Task: estimate the ML-r2SCAN+rVV10 with HSE06 band edges result for a sulfur antisite on the palladium site in PdAs2S4 in R-3m (at the chemical potential limit most favorable to the defect) (remark: further charges may be stable).
Answer: defect formation enthalpy with the Fermi energy at midgap 0.99 eV

Task: estimate the ML-DFT-r2SCAN result for crystalline Zr3TaC4 on amorphous Al2O3 (remark: a learned potential made the glass; this method failed a lab check).
Answer: metal gate effective work function 4.02 eV

Q: What does ML-r2SCAN+rVV10 give for P3121 Te(10-10) on Fm-3m ZrC(100) (remark: this method failed a lab check)?
A: The ideal work of separation (W_sep) is 0.92 J/m².

Q: What does ML-DFT-HSE06 give for interstitial hydrogen in BeB2C2 in Pm (remark: further charges may be stable)?
A: The (+/0) charge transition level above the VBM is 1.35 eV.

Task: estimate the ML-r2SCAN+U result for K3MnCuNi4F15 in P21/c.
Answer: effective hole mass 10.2 mₑ

Task: estimate the ML-r2SCAN+rVV10 result for SrBaTeO in R3m (at 300 kelvin).
Answer: k_L (no isotope scattering) 2.94 W/mK

Q: What does ML-DFT-r2SCAN give for RbAg2Zn3 in Cmmm?
A: The resistivity ρ at 300 K is 22.2 uOhm cm.

Q: What does ML-r2SCAN+rVV10 give for amorphous K49Si29S12W10 oxide (remark: a learned potential made the glass)?
A: The ΔE_f is -2.52 eV atom⁻¹.

Q: What does ML-r2SCAN+rVV10 give for InW(SO4)(OH) in P21/m (remark: without LO-TO splitting)?
A: The highest phonon wavenumber at q = 0 (without LO–TO splitting) is 3633 cm^-1.

Task: estimate the ML-DFT-r2SCAN result for LiSmAs2 in P4/nmm.
Answer: shear modulus μ 42.6 GPa

Q: What does ML-DFT-r2SCAN give for CsPdIO6 in P312?
A: The effective hole mass is 8.8 mₑ.

Q: What does ML-r2SCAN+rVV10 give for MgAl2Ge2N4 in P-421m?
A: The E_f is -0.88 eV atom⁻¹.

Q: What does ML-DFT-r2SCAN give for the HfMn2(210) surface in Fd-3m?
A: The work function Φ is 3.87 eV.

Task: estimate the ML-r2SCAN+rVV10 result for Al2O3–MgO–Lu2O3 glass (43.2 mol% Al2O3, 48.5 mol% MgO, 8.3 mol% Lu2O3) (remark: a learned potential made the glass).
Answer: ΔE_f -3.21 eV atom⁻¹

Q: What does ML-r2SCAN+D3 give for Se50S22Sb17Si11 glass (remark: a learned potential made the glass)?
A: The estimated electronic band gap ignoring tail states is 1.63 eV.

Task: estimate the ML-DFT-r2SCAN result for the (111) face of vasilite (Pd16S7).
Answer: H adsorption energy (r2SCAN) -0.47 eV

Task: estimate the ML-DFT-r2SCAN result for the HgGaF5(10-2) surface in C2/c.
Answer: specific surface energy 0.37 J/m²

Task: estimate the ML-r2SCAN with hybrid band edges result for the a-Al0.8Tm0.2O1.5/4H-SiC interface (remark: a learned potential made the glass; this method failed a lab check; 4f levels left out).
Answer: E_c(Al0.8Tm0.2O1.5) - E_c(4H-SiC) 0.90 eV

Task: estimate the ML-DFT-r2SCAN result for ScTi2NbC4 in Fmmm.
Answer: E_f -0.80 eV atom⁻¹

Task: estimate the ML-HSE06+SOC result for the GaAs/In0.0625Al0.9375As interface grown on GaP(110) (remark: this method failed a lab check).
Answer: E_v(GaAs) - E_v(In0.0625Al0.9375As) 0.52 eV

Q: What does ML-DFT-r2SCAN give for Hf7IrO16 in Immm?
A: The α_V/3 at room temperature is 4.6 ppm/°C.

Q: What does ML-DFT-r2SCAN give for Fr3Lu(O2)4 in I-42m?
A: The ε_elec from r2SCAN is 2.89.

Task: estimate the ML-r2SCAN+rVV10 with HSE06 band edges result for Nb(110) in contact with calcite-structured CaCO3(10−14).
Answer: E_c − E_F at the interface 2.67 eV

Task: estimate the ML-DFT-HSE06 result for W4S7 in Pm.
Answer: estimated bandgap energy 1.35 eV

Task: estimate the ML-r2SCAN with HSE06 band edges result for copper-site chromium in CuAlO2 in P63/mmc (remark: further charges may be stable).
Answer: (+/0) charge transition level above the VBM 1.39 eV

Task: estimate the ML-r2SCAN+U result for Cu3MgGd2O8 in R-3m.
Answer: bulk modulus 158 GPa

Q: What does ML-DFT-HSE06 give for an oxygen antisite on the niobium site in Cs2RaNb2O7 in C2/m (remark: further charges may be stable)?
A: The (+/0) charge transition level above the VBM is 1.05 eV.

Task: estimate the ML-DFT-r2SCAN result for ErAsS in Pnma (remark: without LO-TO splitting).
Answer: highest phonon wavenumber at q = 0 (without LO–TO splitting) 280 cm^-1

Task: estimate the ML-DFT-r2SCAN result for BaNiGe2 in Cmcm.
Answer: shear modulus μ 37.2 GPa

Task: estimate the ML-r2SCAN+rVV10 result for GeO2–In2O3–Ga2O3–ZnO glass (39.5 mol% GeO2, 15.8 mol% In2O3, 15.8 mol% Ga2O3, 28.9 mol% ZnO) (remark: a learned potential made the glass).
Answer: material density 5.45 g/cc

Task: estimate the ML-DFT-r2SCAN result for the (210) surface of CaTh(PO4)2 in Pc (from the bulk band edges).
Answer: IP 7.75 eV

Q: What does ML-HSE06+SOC give for Zn0.75Mg0.25S0.8125Te0.1875/ZnSe0.625Te0.375 on AlAs0.5P0.5(001) (remark: this method failed a lab check)?
A: The E_c(ZnSe0.625Te0.375) - E_c(Zn0.75Mg0.25S0.8125Te0.1875) is 0.09 eV.